# Machine-learning estimates (not first-principles results)

[ML-DFT (r2SCAN)] cubic Ba₂LiNaH₆ [Fm3̄m] (remark: without LO-TO splitting): ω_max(Γ) = 1117 cm⁻¹
[ML-DFT (r2SCAN)] tetragonal GaCuAsS₄ [I4̄] (remark: without LO-TO splitting): ω_max(Γ) = 361 cm⁻¹
[ML-r2SCAN+rVV10] Li2CdSnTe3Se [Cm] (remark: without LO-TO splitting): ω_max(Γ) = 343 cm⁻¹
[ML-DFT (r2SCAN)] monoclinic V₄Sc₄Mg₄Ba₃O₂₃ [C2] (remark: without LO-TO splitting): ω_max(Γ) = 891 cm⁻¹
[ML-r2SCAN+rVV10] LaBiIn2Te4 [P2/m] (remark: without LO-TO splitting): ω_max(Γ) = 134 cm⁻¹
[ML-r2SCAN+rVV10] orthorhombic Ho₂BaTe₄ [Pnma] (remark: without LO-TO splitting): ω_max(Γ) = 166 cm⁻¹
[ML-DFT (r2SCAN)] cubic Hf₂ZnS₄ [Fd3̄m] (remark: without LO-TO splitting): ω_max(Γ) = 360 cm⁻¹
[ML-r2SCAN+U] tetragonal Fe₃NaO₅ [I4̄2m] (remark: without LO-TO splitting): ω_max(Γ) = 727 cm⁻¹
[ML-DFT (r2SCAN)] monoclinic Sn(OH)Cl₃·3H₂O [P2₁/c] (remark: without LO-TO splitting): ω_max(Γ) = 3703 cm⁻¹
[ML-r2SCAN+rVV10] Ca4LaGe6BS19 [P-1] (remark: without LO-TO splitting): ω_max(Γ) = 574 cm⁻¹
[ML-r2SCAN+U+rVV10] MnMoO4 [C2/m] (remark: without LO-TO splitting): ω_max(Γ) = 962 cm⁻¹
[ML-DFT (r2SCAN)] rhombohedral ScNb₃Ta₆O₂₄ [R3] (remark: without LO-TO splitting): ω_max(Γ) = 995 cm⁻¹
[ML-r2SCAN+U] Fe8Ti3O18 [P3] (remark: without LO-TO splitting): ω_max(Γ) = 757 cm⁻¹
[ML-DFT (r2SCAN)] rhombohedral PdCr₂MgBaS₆ [R3] (remark: without LO-TO splitting): ω_max(Γ) = 368 cm⁻¹
[ML-DFT (r2SCAN)] Ta3PtC2 [P63/mmc] (remark: without LO-TO splitting): ω_max(Γ) = 648 cm⁻¹
[ML-DFT (r2SCAN)] Ca3ZnO4 [Cm] (remark: without LO-TO splitting): ω_max(Γ) = 546 cm⁻¹
[ML-r2SCAN+U] K4U3NpO12 [Im-3m] (remark: without LO-TO splitting): ω_max(Γ) = 724 cm⁻¹
[ML-r2SCAN+rVV10] orthorhombic SnAg₂CaS₄ [I222] (remark: without LO-TO splitting): ω_max(Γ) = 351 cm⁻¹
[ML-DFT (r2SCAN)] tetragonal Rh₂₁Fe₁₁ [P4/mmm] (remark: without LO-TO splitting): ω_max(Γ) = 259 cm⁻¹
[ML-r2SCAN+rVV10] triclinic Mo₂CuS₂O₆F₆ [P1̄] (remark: without LO-TO splitting): ω_max(Γ) = 1130 cm⁻¹
[ML-HSEsol] Sc2ZrAu2Se5 [P3m1] (remark: without LO-TO splitting): ω_max(Γ) = 298 cm⁻¹
[ML-DFT (r2SCAN)] CoAuSe [Fddd] (remark: without LO-TO splitting): ω_max(Γ) = 276 cm⁻¹
[ML-DFT (r2SCAN)] hexagonal MgCdOS [P6₃mc] (remark: without LO-TO splitting): ω_max(Γ) = 540 cm⁻¹
[ML-DFT (r2SCAN)] monoclinic V₇Mg₆Dy₃GdO₂₅ [P2₁] (remark: without LO-TO splitting): ω_max(Γ) = 764 cm⁻¹
[ML-DFT (r2SCAN)] rhombohedral CrTlGeSeS₃ [R3̄] (remark: without LO-TO splitting): ω_max(Γ) = 400 cm⁻¹
[ML-hybrid DFT (HSE06)] monoclinic SnMgLu₂O₆ [P2₁/c] (remark: without LO-TO splitting): ω_max(Γ) = 674 cm⁻¹
[ML-DFT (r2SCAN)] tetragonal Sm₄Si₂O₇Se₃ [I4₁/amd] (remark: without LO-TO splitting): ω_max(Γ) = 1014 cm⁻¹
[ML-DFT (r2SCAN)] V3SiO [Cmcm] (remark: without LO-TO splitting): ω_max(Γ) = 587 cm⁻¹
[ML-r2SCAN+rVV10] tetragonal ZnAg₂GeTe₄ [I4̄] (remark: without LO-TO splitting): ω_max(Γ) = 214 cm⁻¹
[ML-r2SCANh] monoclinic SiSeO [Cm] (remark: without LO-TO splitting): ω_max(Γ) = 1118 cm⁻¹
[ML-DFT (r2SCAN)] monoclinic La₂Y₂O₇ [C2/m] (remark: without LO-TO splitting): ω_max(Γ) = 845 cm⁻¹
[ML-DFT (r2SCAN)] monoclinic CrErF₆ [C2/m] (remark: without LO-TO splitting): ω_max(Γ) = 646 cm⁻¹